Values estimated by a neural network for real and hypothetical materials (not first-principles results).

We ran ML-r2SCAN shifted to the HSE06 gap + SOC on ordered PbHf₀.₅Zr₀.₅O₃ (R3) and found that its Abbe number is 17.9.

We ran ML-r2SCAN shifted to the HSE06 gap on NaCsCO₃ (Cmcm) and found that its Abbe number is 64.

When NpGa₂Cl₆ (P4₂/mnm) is calculated with ML-r2SCAN+rVV10 shifted to the HSE06 gap, the Abbe number is 10.3.

We ran ML-r2SCAN shifted to the HSE06 gap on ordered TlRb₀.₂₅K₀.₇₅F₂ (R3̄m) and found that its Abbe number is 27.2.

When Sn₇Ti₆O₂₆ (P2₁) is calculated with ML-r2SCAN shifted to the HSE06 gap, the Abbe number is 25.5.

We ran ML-r2SCAN with independent particles and HSE06's gap on Ta₂O₅ (C2/c) and found that its Abbe number is 29.7.

We ran ML-r2SCAN shifted to the HSE06 gap on W₃AgO₉F (Cc) and found that its Abbe number is 12.7.

We ran ML-r2SCAN shifted to the HSE06 gap on Ba₃O₇Te₂ (P2/c) and found that its Abbe number is 22.9.

We ran ML-r2SCAN+rVV10 shifted to the HSE06 gap on SrAs₂F₁₂ (P4̄m2) and found that its Abbe number is 101.

When Lu₃TlCs₂F₁₂ (R3̄m) is calculated with ML-r2SCAN shifted to the HSE06 gap, the Abbe number is 56.3.

When CoCaF₄ (P2₁) is calculated with ML-r2SCAN+U shifted to the HSE06 gap, the Abbe number is 81.

We ran ML-r2SCAN shifted to the HSE06 gap on ordered BaZn₀.₇₅Cd₀.₂₅HgF₆ (P2) and found that its Abbe number is 54.9.

We ran ML-r2SCAN+U shifted to the HSE06 gap on KBa2Cr2F11 (I4/mmm) and found that its Abbe number is 79.

We ran ML-r2SCAN+rVV10 shifted to the HSE06 gap on C₉H₁₁BrO₅S (P2₁) and found that its Abbe number is 37.2.

We ran ML-r2SCAN+rVV10 shifted to the HSE06 gap on C₇H₈O₂S₂ (P2₁/c) and found that its Abbe number is 18.0.

When C₁₀H₉CaClO₈ (P1̄) is calculated with ML-r2SCAN+rVV10 shifted to the HSE06 gap, the Abbe number is 23.0.

When Na₆WO₈ (P31m) is calculated with ML-r2SCAN shifted to the HSE06 gap, the Abbe number is 30.3.

When BiPO4 (I41/amd) is calculated with ML-r2SCAN shifted to the HSE06 gap, the Abbe number is 37.0.

When AgZr₂V₃O₁₂ (R3̄c) is calculated with ML-r2SCAN shifted to the HSE06 gap, the Abbe number is 19.3.

We ran ML-r2SCAN shifted to the HSE06 gap + SOC on Cs2TlSbF6 (R3) and found that its Abbe number is 29.2.

When Rb₆OBr₂Cl₂ (C2/m) is calculated with ML-r2SCAN+rVV10 shifted to the HSE06 gap, the Abbe number is 24.6.

When LiTi₂V₃O₁₂ (R3̄c) is calculated with ML-r2SCAN shifted to the HSE06 gap, the Abbe number is 15.0.

We ran ML-r2SCAN+rVV10 shifted to the HSE06 gap on C₂H₄O₂SeS (Pc) and found that its Abbe number is 25.8.

We ran ML-r2SCAN shifted to the HSE06 gap on NbMgAcO₆ (P312) and found that its Abbe number is 11.6.

We ran ML-r2SCAN+U shifted to the HSE06 gap on Ni₃Sr₂F₁₀ (Pm3̄n) and found that its Abbe number is 73.

When SrBaRbCl₆ (C2) is calculated with ML-r2SCAN+U+rVV10 shifted to the HSE06 gap, the Abbe number is 16.1.

We ran ML-r2SCAN+rVV10 shifted to the HSE06 gap on C₈H₈HgN₄Au₂ (Fdd2) and found that its Abbe number is 12.6.

When Al₃LuO₆ (P2₁/c) is calculated with ML-r2SCAN shifted to the HSE06 gap, the Abbe number is 69.

We ran ML-r2SCAN shifted to the HSE06 gap on Sc6NpS12 (R-3) and found that its Abbe number is 7.3.

We ran ML-r2SCAN+rVV10 shifted to the HSE06 gap on H₅C₁₀SCl₂O₂ (P4mm) and found that its Abbe number is 12.0.

When AuCuBr₄ (C2/c) is calculated with ML-r2SCAN shifted to the HSE06 gap + SOC, the Abbe number is 6.7.